Machine-learning estimates, not calculations

We ran ML-predicted r2SCAN+rVV10 on a film of Be(0001) (P6$_3$/mmc) on Sb$_2$Te(0001) (P$\bar{3}$m1) and found that its interfacial work of separation is 0.7 J m⁻².

When a film of PrCd(100) (Pm$\bar{3}$m) on MgO$_2$H$_2$(0001) (P$\bar{3}$m1) is calculated with ML-predicted r2SCAN+rVV10 (remark: this method failed a lab check: work of separation), the interfacial work of separation is 0.6 J m⁻².

When LiAlO$_2$(100) with a Be(0001) overlayer is calculated with ML-predicted r2SCAN+rVV10 (remark: this method failed a lab check: a work of adhesion's change between two substrates), the interfacial work of separation is 0.4 J m⁻².

We ran ML-predicted r2SCAN+rVV10 on a film of YNi$_2$(110) (Fd$\bar{3}$m) on Nb$_3$Au(110) (Pm$\bar{3}$n) and found that its interfacial work of separation is 4.6 J m⁻².

We ran ML-predicted r2SCAN+rVV10 on I4/m Ti5Se4(110) on Fm-3m ThSe(100) and found that its interfacial work of separation is 0.9 J m⁻².

We ran ML-predicted r2SCAN+rVV10 on a film of Ni(100) (Fm$\bar{3}$m) on CaPtF$_6$(01$\bar{1}$2) (R$\bar{3}$) (remark: this method failed a lab check: work of separation) and found that its interfacial work of separation is 1 J m⁻².

When Pm-3m ScPt3(111) on Pnnm OsP2(010) is calculated with ML-predicted r2SCAN+rVV10 (remark: this method failed a lab check: work of separation), the interfacial work of separation is 3.6 J m⁻².

When a film of TaB(010) (Cmcm) on LaRh(010) (Cmcm) is calculated with ML-predicted r2SCAN+rVV10, the interfacial work of separation is 3.1 J m⁻².

When a film of Co$_2$FeGa(100) (Fm$\bar{3}$m) on GaSb(100) (F$\bar{4}$3m) is calculated with ML-predicted r2SCAN+rVV10 (remark: this method failed a lab check: work of separation), the interfacial work of separation is 2.2 J m⁻².

When Fm-3m Yb(110) on Fm-3m CaF2(110) is calculated with ML-predicted r2SCAN+rVV10 (remark: this method failed a lab check: work of separation), the interfacial work of separation is 1.2 J m⁻².

We ran ML-predicted r2SCAN+rVV10 on a film of Nb$_3$B$_2$(110) (P4/mbm) on ZnSe$_2$(110) (Pa$\bar{3}$) (remark: this method failed a lab check: work of separation) and found that its interfacial work of separation is 3.5 J m⁻².

We ran ML-predicted r2SCAN+rVV10 on a film of HoTl(110) (Pm$\bar{3}$m) on PbSb$_2$O$_6$(11$\bar{2}$0) (P$\bar{3}$1m) (remark: this method failed a lab check: work of separation) and found that its interfacial work of separation is 3.5 J m⁻².

When a film of W(110) (Pm$\bar{3}$n) on PaIr$_3$(110) (Pm$\bar{3}$m) is calculated with ML-predicted r2SCAN+rVV10, the interfacial work of separation is 5.8 J m⁻².

When LaInO$_3$(100) with an Ir(111) overlayer is calculated with ML-predicted r2SCAN+rVV10 (remark: this method failed a lab check: a work of adhesion's change between two substrates), the interfacial work of separation is 1.8 J m⁻².

We ran ML-predicted r2SCAN+rVV10 on a film of ZrB$_2$(10$\bar{1}$1) (P6/mmm) on V$_3$Si(100) (Pm$\bar{3}$n) and found that its interfacial work of separation is 4 J m⁻².

We ran ML-predicted r2SCAN+rVV10 on Pnma NdRhO3(100) on I-43d Th3P4(110) and found that its interfacial work of separation is 2.8 J m⁻².

When a film of Xe(100) (Fm$\bar{3}$m) on ZrO$_2$(100) (P4$_2$/nmc) is calculated with ML-predicted r2SCAN+rVV10, the interfacial work of separation is 0.2 J m⁻².

When a film of Nb$_5$Ge$_3$(110) (I4/mcm) on PtAl(100) (P2$_1$3) is calculated with ML-predicted r2SCAN+rVV10, the interfacial work of separation is 3.3 J m⁻².

When a film of TaRu(101) (P4/mmm) on Ni$_3$Si(100) (Pm$\bar{3}$m) is calculated with ML-predicted r2SCAN+rVV10, the interfacial work of separation is 5.2 J m⁻².

We ran ML-predicted r2SCAN+rVV10 on a film of CdCN$_2$(01$\bar{1}$2) (R$\bar{3}$m) on AlO$_2$H(100) (Pnma) and found that its interfacial work of separation is 0.5 J m⁻².

When a film of Ag$_3$PSe$_4$(010) (Pmn2$_1$) on BaAgP(0001) (P6$_3$/mmc) is calculated with ML-predicted r2SCAN+rVV10, the interfacial work of separation is 0.7 J m⁻².

We ran ML-predicted r2SCAN+rVV10 on a film of TaB$_2$(10$\bar{1}$1) (P6/mmm) on SiSe$_2$(110) (Ibam) (remark: this method failed a lab check: work of separation) and found that its interfacial work of separation is 0.3 J m⁻².

We ran ML-predicted r2SCAN+rVV10 on a film of PdGe(011) (Pnma) on V$_3$Sn(111) (Pm$\bar{3}$n) and found that its interfacial work of separation is 3.6 J m⁻².

When a film of BaMoO$_3$(110) (Pm$\bar{3}$m) on NbB(010) (Cmcm) is calculated with ML-predicted r2SCAN+rVV10, the interfacial work of separation is 2.9 J m⁻².